Machine-learning estimates, not calculations

Task: estimate the estimated r2SCAN+rVV10 result for Fm-3m Na2Se(110) on Pm-3m LaAlO3(110).
Answer: W_sep 0.66 J/m²

Task: estimate the estimated r2SCAN+rVV10 result for cubic TiRu (110) on antiperovskite Na3OCl (100) (remark: this method failed a lab check: work of separation).
Answer: W_sep 1.96 J/m²